Machine-learning estimates, not calculations

We ran ML-estimated r2SCAN+rVV10 on NiB(010) deposited on NbIr(110) and found that its work of separation is 4.31 J m-2.
When RbTmO2(0001) deposited on SrF2(110) is calculated with ML-estimated r2SCAN+rVV10, the work of separation is 0.26 J m-2.
When PdHg(101) deposited on NbB2(10-11) is calculated with ML-estimated r2SCAN+rVV10, the work of separation is 2.17 J m-2.
When Cmcm TaB(111) on Cmmm Ta5B6(010) is calculated with ML-estimated r2SCAN+rVV10, the work of separation is 5.71 J m-2.
When Im-3m Fe(100) on Fd-3m ZnAl2O4(111) is calculated with ML-estimated r2SCAN+rVV10 (remark: this method failed a lab check: work of separation), the work of separation is 2.09 J m-2.
When Nb3Pt(111) deposited on PbI2(0001) is calculated with ML-estimated r2SCAN+rVV10 (remark: this method failed a lab check: work of separation), the work of separation is 1 J m-2.
When Pm-3m SmRh(110) on P-3m1 TiS2(0001) is calculated with ML-estimated r2SCAN+rVV10 (remark: this method failed a lab check: work of separation), the work of separation is 1.95 J m-2.
When NbSe2(0001) deposited on Si(111) is calculated with ML-estimated r2SCAN+rVV10 (remark: this method failed a lab check: work of separation), the work of separation is 1.42 J m-2.
We ran ML-estimated r2SCAN+rVV10 on BaMoO3(110) deposited on Ca2SnO4(010) (remark: this method failed a lab check: work of separation) and found that its work of separation is 2.12 J m-2.
We ran ML-estimated r2SCAN+rVV10 on TaO2(101) deposited on AgAlS2(103) (remark: this method failed a lab check: work of separation) and found that its work of separation is 1.33 J m-2.
We ran ML-estimated r2SCAN+rVV10 on F-43m YNiBi(100) on F-43m TbNiSb(110) and found that its work of separation is 2.01 J m-2.
We ran ML-estimated r2SCAN+rVV10 on P63/mmc Ti3SiC2(0001) on Pm-3m TbMg(111) and found that its work of separation is 3.4 J m-2.
We ran ML-estimated r2SCAN+rVV10 on Pm-3m TlCl(100) on Pnma MoO3(100) and found that its work of separation is 0.25 J m-2.
We ran ML-estimated r2SCAN+rVV10 on Ti(0001) on fluorite-type SrF2(110) (remark: this method failed a lab check: a work of adhesion's change between two substrates) and found that its work of separation is 0.87 J m-2.
We ran ML-estimated r2SCAN+rVV10 on ZrTe3(001) deposited on CaSe(100) (remark: this method failed a lab check: work of separation) and found that its work of separation is 0.31 J m-2.
We ran ML-estimated r2SCAN+rVV10 on Ta5B6(010) deposited on NaInSe2(11-20) (remark: this method failed a lab check: work of separation) and found that its work of separation is 1.49 J m-2.